Estimates for ideal, clean interfaces

According to surrogate r²SCAN+rVV10, P21/c Ba3P14(010) on Fm-3m CaTe(100) has a work of interfacial separation of 0.3 J/m2.
At the surrogate r²SCAN+rVV10 level, Fm-3m Cu(111) on Imma BaAg2(121) shows a work of interfacial separation of 1.9 J/m2.
At the surrogate r²SCAN+rVV10 level, the cubic ScPt(110)/rhombohedral NdAlO₃(101̄4) interface (remark: this method failed a lab check: work of separation) shows a work of interfacial separation of 1.7 J/m2.
At the surrogate r²SCAN+rVV10 level, the cubic ZrC(100)/rhombohedral BaSnF₆(011̄2) interface (remark: this method failed a lab check: work of separation) shows a work of interfacial separation of 0.9 J/m2.
At the surrogate r²SCAN+rVV10 level, the α-W(100)/rhombohedral NaRhO₂(101̄4) interface (remark: this method failed a lab check: work of separation) shows a work of interfacial separation of 4.4 J/m2.
At the surrogate r²SCAN+rVV10 level, the tetragonal Sn(110)/delafossite CuCrO₂(11̄02) interface (remark: this method failed a lab check: work of separation) shows a work of interfacial separation of 0.9 J/m2.
According to surrogate r²SCAN+rVV10, the triclinic HfZrO₄(001) [baddeleyite (001)]/cubic BaF₂(111) interface has a work of interfacial separation of 1.4 J/m2.
According to surrogate r²SCAN+rVV10, P63mc AlN(10-10) on Pmn21 Cu2CdSiS4(010) has a work of interfacial separation of 0.9 J/m2.
According to surrogate r²SCAN+rVV10, the orthorhombic Hf₃AlN(001)/hexagonal TiB₂(101̄1) interface has a work of interfacial separation of 3.7 J/m2.
According to surrogate r²SCAN+rVV10, Fm-3m Cu(110) on P-3m1 HfTe2(0001) has a work of interfacial separation of 1.2 J/m2.
At the surrogate r²SCAN+rVV10 level, the cubic HfN(100)/cubic ZnSe₂(100) interface (remark: this method failed a lab check: work of separation) shows a work of interfacial separation of 2.3 J/m2.
According to surrogate r²SCAN+rVV10, F-43m BAs(110) on P-43n Ag3PO4(110) has a work of interfacial separation of 1.3 J/m2.
According to surrogate r²SCAN+rVV10, the tetragonal TiAl(001)/tetragonal PtS(101) interface (remark: this method failed a lab check: work of separation) has a work of interfacial separation of 3.9 J/m2.
At the surrogate r²SCAN+rVV10 level, K(110)/Si-terminated Mo₅Si₃(110) (remark: this method has passed no lab check, and failed one on pairs that react) shows a work of separation (WoS) of 1.1 J/m2.
According to surrogate r²SCAN+rVV10, the rhombohedral Bi(0001)/cubic Pd₁₃Te₃(111) interface has a work of interfacial separation of 1.6 J/m2.
At the surrogate r²SCAN+rVV10 level, P6/mmm HfB2(0001) on Pnma YAlO3(001) (remark: this method failed a lab check: work of separation) shows a work of interfacial separation of 2.4 J/m2.
At the surrogate r²SCAN+rVV10 level, P4/mmm CoPt(100) on Pmmn Ag3Sn(100) shows a work of interfacial separation of 3 J/m2.
According to surrogate r²SCAN+rVV10, Cd(0001)/GaN(112̄0) (remark: this method failed its lab check) has a work of separation (WoS) of 1 J/m2.
According to surrogate r²SCAN+rVV10, the orthorhombic Ti₃B₄(001)/orthorhombic Ca₂Ge(100) interface (remark: this method failed a lab check: work of separation) has a work of interfacial separation of 1.6 J/m2.
At the surrogate r²SCAN+rVV10 level, R-3m CaCN2(11-20) on Imma MgB7(001) shows a work of interfacial separation of 1.3 J/m2.
At the surrogate r²SCAN+rVV10 level, the cubic LaS(100)/cubic BaZrO₃(100) interface (remark: this method failed a lab check: work of separation) shows a work of interfacial separation of 1.7 J/m2.
At the surrogate r²SCAN+rVV10 level, the cubic LaTe(100)/D8m V₅Si₃(100) interface shows a work of interfacial separation of 2.4 J/m2.
At the surrogate r²SCAN+rVV10 level, the hexagonal Ti₂AlC(0001)/cubic ScB₁₂(110) interface shows a work of interfacial separation of 5.7 J/m2.
According to surrogate r²SCAN+rVV10, the CrB-type TaB(111)/tetragonal Tb₂O₂Te(101) interface (remark: this method failed a lab check: work of separation) has a work of interfacial separation of 1.6 J/m2.
At the surrogate r²SCAN+rVV10 level, the rhombohedral AgScO₂(011̄2)/tetragonal AgInSe₂(101) interface shows a work of interfacial separation of 0.9 J/m2.
According to surrogate r²SCAN+rVV10, I-43m Pd16S7(110) on Pm-3m YAg(110) has a work of interfacial separation of 3.5 J/m2.
At the surrogate r²SCAN+rVV10 level, the cubic MgAu(111)/hexagonal Ni₃N(112̄1) interface shows a work of interfacial separation of 2.6 J/m2.
According to surrogate r²SCAN+rVV10, the cubic LaSe(100)/hexagonal WB₂(101̄2) interface has a work of interfacial separation of 2.1 J/m2.
At the surrogate r²SCAN+rVV10 level, the tetragonal WSi₂(001)/cubic Co₂MnGa(100) interface shows a work of interfacial separation of 4.6 J/m2.
According to surrogate r²SCAN+rVV10, the cubic Ti₂C(110)/tetragonal Sn(100) interface has a work of interfacial separation of 3.4 J/m2.
According to surrogate r²SCAN+rVV10, the cubic TiPtGe(100)/orthorhombic Sr₃Sn₂O₇(100) interface has a work of interfacial separation of 1.9 J/m2.
At the surrogate r²SCAN+rVV10 level, P6/mmm ZrB2(10-11) on Pm-3m Ti3AlC(100) shows a work of interfacial separation of 4 J/m2.